# Properties predicted by machine learning for known or invented materials (not simulated directly)

We ran ML-r2SCAN+rVV10 on the (100) surface of Sn2(PO4)Cl in P21 and found that its valence band maximum below the vacuum level is 6.37 eV.

We ran ML-r2SCAN on triclinic TcLiO₄ in P1 and found that its r2SCAN electronic dielectric constant is 2.74.

We ran ML-HSE06+SOC on the interface of In₀.₁₈₇₅Al₀.₈₁₂₅As₀.₄₃₇₅Sb₀.₅₆₂₅ with In₀.₇₅Ga₀.₂₅As, strained to InP (001) (remark: this method failed a lab check) and found that its conduction band step from the first layer to the second layer is -1.08 eV.

When monoclinic B₅C₆N₅ in Cc is calculated with ML-r2SCAN+rVV10, the bulk modulus B is 134 GPa.